1L Bi2Se3/Os (10-10) interface / ML-r2SCAN+rVV10 / unrelaxed W_sep: 4.2 J/m2
1L GeSe/Re (10-10) interface / ML-r2SCAN+rVV10 / unrelaxed W_sep: 3.9 J/m2
monolayer PtSe2 on 1T-TaSe2 / ML-r2SCAN+rVV10 / unrelaxed W_sep: 0.3 J/m2
monolayer WSSe (S side down) on Ti2CCl2 / ML-r2SCAN+rVV10 / unrelaxed W_sep: 0.3 J/m2
1L ZrSe2/Y (10-10) interface / ML-r2SCAN+rVV10 / unrelaxed W_sep: 2.4 J/m2
1L HfSe2/Nb2CS2 interface / ML-r2SCAN+rVV10 / unrelaxed W_sep: 0.3 J/m2
1L MoSi2N4/Cd (10-10) interface / ML-r2SCAN+rVV10 / unrelaxed W_sep: 0.3 J/m2
1L h-BN/Mo (111) interface / ML-r2SCAN+rVV10 / unrelaxed W_sep: 0.5 J/m2